None of the values below was calculated or measured; each is a machine-learned estimate of what the named method would yield. Some random noise has been added.

Surrogate HSE06 | Zr occupying one Ge site with Ru at a site normally held by Ge as its nearest neighbour in SiGe, ordered as zinc blende (the real alloy is random) (remark: all defects neutral) | pairwise binding energy | 0.38 eV
For a single Zr atom replacing Ge and Ag at an interstitial site on neighbouring sites in germanium, the binding energy (cost of moving the two defects far apart, all species neutral) expected from surrogate HSE06 is about 2.32 eV.
When an extra Mn atom between lattice sites added to the vacancy-dopant cluster P4V in Si is treated with surrogate HSE06, the sequential binding energy (energy with which the preformed neutral cluster holds one further neutral interstitial) is 2.55 eV.
Method: surrogate HSE06; property: pairwise binding energy; structure: the H interstitial next to Mo at an interstitial site in silicon (remark: all defects neutral); value: about 1.6 eV.
Surrogate HSE06 predicts the defect binding energy (pair and separate parts all uncharged, positive means bound) for the 1NN complex of interstitial B with substitutional Pd on the Ge site in SiGe, ordered as zinc blende (the real alloy is random) to be about 2.91 eV.
Using surrogate HSE06, we find that the incremental binding energy (separate cluster and interstitial minus the combined complex, all neutral) for the N_i defect bound to the Te3V complex in Ge is about 1.3 eV.
With the surrogate HSE06 functional, the complex binding energy (sum of the two neutral formation energies minus that of the neutral pair) for an extra Zn atom between lattice sites as a nearest neighbour of vanadium at an interstitial site in SiGe, ordered as zinc blende (the real alloy is random) works out to 1.3 eV.
Within surrogate HSE06, the defect-defect binding energy for the nearest-neighbour configuration of substitutional Au on the Si site and the Ru-on-Ge substitution in SiGe (remark: all defects neutral) comes to 0.4 eV.
The surrogate HSE06 result for the interstitial detachment energy (cost of moving the added interstitial far from the cluster, all species neutral) of the F interstitial attached to a vacant site bordered by one P in substitutional positions in germanium is 1.8 eV.
The surrogate HSE06 functional places the defect-defect binding energy for the nearest-neighbour configuration of Ga occupying one Ge site and Nb at a site normally held by Ge in SiGe, ordered as zinc blende (the real alloy is random) (remark: all defects neutral) at about 1.10 eV.
For a single Ru atom replacing Si paired with one Pd atom in place of a host Ge atom at nearest-neighbour distance in SiGe, ordered as zinc blende (the real alloy is random) (remark: all defects neutral), the surrogate HSE06 defect-defect binding energy is 0.0 eV.
With exchange and correlation described by surrogate HSE06, the defect-defect binding energy for interstitial Cu and a vacancy left by a missing Si atom side by side in silicon (remark: all defects neutral) is 3.67 eV.
[surrogate HSE06] The neutral-state binding energy for a complex of interstitial Cl and one Cl atom in an interstitial position at nearest-neighbour separation in silicon is 0.1 eV.
What does surrogate HSE06 give for the stepwise interstitial binding energy of interstitial Au held at a vacancy decorated with two Bi on adjacent substitutional sites in Si (Fd-3m) (remark: all defects neutral)? 3.5 eV.
Evaluating the pairing energy (isolated neutral defects minus neutral pair, positive if bound) for a defect pair in SiGe with the Na_Si substitutional defect next to a single H interstitial with surrogate HSE06 gives 2.1 eV.
